Output of a DFT surrogate for materials that may not exist (not first-principles results).

With ML-r2SCAN+rVV10, we obtain for CdGaSnSb3 (space group P3) a largest phonon band gap of 4 cm⁻¹. Calculations on CaMgB4 (space group P6/mmm) with ML-r²SCAN yield a largest phonon band gap of 17 cm⁻¹. Calculations on praseodymium(III) arsenate (PrAsO4) (space group P2_1/c) with ML-r²SCAN yield a largest phonon band gap of 259 cm⁻¹. Calculations on CdGe2B2O8 (space group Pnma) with ML-r²SCAN yield a largest phonon band gap of 63 cm⁻¹. Calculations on Cd3NiF8 (space group P1) with ML-r2SCAN+U yield a largest phonon band gap of 9 cm⁻¹. With ML-r²SCAN, we obtain for HgZnSe2 (space group I-42d) a largest phonon band gap of 16 cm⁻¹. With ML-r²SCAN, we obtain for Cs4Na2ScGaF12 (space group R-3m) a largest phonon band gap of 48 cm⁻¹. With ML-r²SCAN, we obtain for CaScCF (space group Cc) a largest phonon band gap of 0 cm⁻¹. With ML-r²SCAN, we obtain for Ra2CdRuO6 (space group Fm-3m) a largest phonon band gap of 65 cm⁻¹. Calculations on YWO3(NO3) (space group Cmce) with ML-r2SCAN+rVV10 yield a largest phonon band gap of 401 cm⁻¹. With ML-r2SCAN+U, we obtain for Sr2CdFe(CO3)4 (space group P-1) a largest phonon band gap of 290 cm⁻¹. Calculations on AuGa4La (space group F-43m) with ML-r²SCAN yield a largest phonon band gap of 10 cm⁻¹.